A (10-12) slab of molybdenum hemicarbide [P-3m1] was studied in ML-r2SCAN+rVV10, where its E_surf equals 3.04 J/m^2. Within ML-DFT-r2SCAN, a (1 0 -1) slab of Rh7HfN16 [P1] is found to have an E_surf of 1.00 J/m^2. A (2-1-11) slab of GaAlNd2O6 [P31m] was studied in ML-DFT-r2SCAN, where its E_surf equals 1.46 J/m^2. A (1 0 1) slab of AlYLa2Br3 [P4/mmm] was studied in ML-r2SCAN+D4, where its E_surf equals 0.52 J/m^2. A (21-30) slab of PdAg4Sr [P-6m2] was studied in ML-DFT-r2SCAN, where its E_surf equals 0.95 J/m^2. Within ML-r2SCAN+rVV10, a (1 5 0) slab of BiAg3Cu6Ca6P11 [Cmc21] is found to have an E_surf of 0.94 J/m^2. A (0 1 2) slab of PdSiSb [P21/c] was studied in ML-DFT-r2SCAN, where its E_surf equals 0.87 J/m^2. Within ML-DFT-r2SCAN, a (0 0 1) slab of Mg2O5S [C2/m] is found to have an E_surf of 0.50 J/m^2.